Estimated by a model fitted to DFT

Within ML-HSE06, Zn on Si's site next to interstitial Na in α-quartz SiO2 (P3221) is found to have a binding energy Eb (Zn_Si (q = -2) + Na_i (q = +1) -> (Zn_Si–Na_i) (q = -1), positive if bound) of 2.64 eV.
Within surrogate HSE06, a silicon self-interstitial adjacent to a tin substitutional on silicon (Si_i–Sn_Si) in 4H-SiC (P6_3mc, no. 186) is found to have a binding energy Eb (Sn_Si (q = 0) + Si_i (q = -2) -> (Sn_Si–Si_i) (q = -2), positive if bound) of -0.07 eV.
An interstitial chlorine atom adjacent to a calcium substitutional on indium (Cl_i–Ca_In) in cubic In2O3 was studied in ML-HSE06, where its binding energy Eb (Ca_In (q = 0) + Cl_i (q = +1) -> (Ca_In–Cl_i) (q = +1), positive if bound) equals 0.61 eV.
Within ML-predicted HSE06, Ge on Al's site next to Mn on Al's site in wurtzite AlN (P63mc) is found to have a binding energy Eb (Fermi energy at the valence band edge, positive if bound) of -1.1 eV.
Within surrogate HSE06, a vacancy of O next to interstitial Cr in monoclinic HfO2 (P21/c) is found to have a binding energy Eb (V_O (q = +1) + Cr_i (q = 0) -> (V_O–Cr_i) (q = +1), positive if bound) of 1.4 eV.
An interstitial nitrogen atom adjacent to substitutional platinum (N_i–Pt_Si) in Si was studied in estimated HSE06, where its binding energy Eb (Pt_Si (q = 0) + N_i (q = +1) -> (Pt_Si–N_i) (q = +1), positive if bound) equals 1.31 eV.
An interstitial iron atom adjacent to a titanium substitutional on aluminum (Fe_i–Ti_Al) in α-Al2O3 was studied in ML-HSE06, where its binding energy Eb (neutral pair from neutral constituents, positive if bound) equals 0.75 eV.
Within ML-HSE06, Sb on Ga's site next to Zn on Ga's site in zinc-blende GaAs (F-43m) is found to have a binding energy Eb (Fermi energy at the valence band edge, positive if bound) of 0.56 eV.
Within ML-HSE06, B on Zn's site next to Ga on Zn's site in InGaZnO4 (P2/m) (an ordered alloy) is found to have a binding energy Eb (Fermi energy at the conduction band edge, positive if bound) of -0.24 eV.
An interstitial nickel atom adjacent to substitutional magnesium (Ni_i–Mg_C) in cubic diamond (C) was studied in ML-HSE06, where its binding energy Eb (Mg_C (q = -1) + Ni_i (q = +1) -> (Mg_C–Ni_i) (q = 0), positive if bound) equals 4.17 eV.
Within ML-HSE06, Y on Zr's site next to a vacancy of Zr in monoclinic ZrO2 (P21/c) is found to have a binding energy Eb (Y_Zr (q = -1) + V_Zr (q = 0) -> (Y_Zr–V_Zr) (q = -1), positive if bound) of 0.34 eV.
Na on Si's site next to interstitial C in Si2N2O (Cmc21) was studied in estimated HSE06, where its binding energy Eb (neutral pair from neutral constituents, positive if bound) equals 4.29 eV.